Neural-network predictions for materials that may not exist:

melt-quenched amorphous aluminum silicon oxynitride (Si/(Al+Si) = 0.39, N/(N+O) = 0.32) by ML-r2SCAN+rVV10 (remark: a learned potential made the glass) => formation energy -2.45 eV/atom
melt-quenched amorphous Al0.38Ca0.27K0.2Si0.15O1.24 by ML-r2SCAN+rVV10 (remark: a learned potential made the glass) => formation energy -3.09 eV/atom
melt-quenched amorphous Ga2O3-HfO2-Al2O3 (31.5 mol% Ga2O3 and 22.3 mol% Al2O3, balance HfO2) by ML-r2SCAN+rVV10 (remark: a learned potential made the glass) => formation energy -2.90 eV/atom
a-Co0.8La0.06B0.14 by ML-r²SCAN (remark: a learned potential made the glass) => formation energy 0.05 eV/atom
a-Ta0.62Ge0.08Sb0.3 by ML-r2SCAN+rVV10 (remark: a learned potential made the glass) => formation energy 0.03 eV/atom
melt-quenched amorphous Ta0.8Zn0.2O2.2 by ML-r2SCAN+rVV10 (remark: a learned potential made the glass) => formation energy -2.85 eV/atom
melt-quenched amorphous Se-Sb-Si (40 at.% Sb and 10 at.% Si, balance Se) by ML-r2SCAN+rVV10 (remark: a learned potential made the glass) => formation energy -0.18 eV/atom
amorphous Fe74B15P8Hf3 by ML-r²SCAN (remark: a learned potential made the glass) => formation energy -0.05 eV/atom
amorphous Zr45Fe38Y17 by ML-r²SCAN (remark: a learned potential made the glass) => formation energy 0.12 eV/atom
melt-quenched amorphous In0.13Ge0.17Sb0.7 by ML-r2SCAN+rVV10 (remark: a learned potential made the glass) => formation energy 0.08 eV/atom
amorphous Pb73Ca27 by ML-r²SCAN (remark: a learned potential made the glass) => formation energy -0.18 eV/atom
melt-quenched amorphous Sn0.49Ga0.26Zn0.13Sr0.12O1.62 by ML-r2SCAN+rVV10 (remark: a learned potential made the glass) => formation energy -1.94 eV/atom